Crystal, Symmetry, Functional, Estimated smallest direct gap [eV]
NiPt(CAs)6, Fm-3m, ML-DFT (r2SCAN), 1.19
Ag15HgMoO16AsSe2Te4, P1, ML-DFT (r2SCAN), 1.13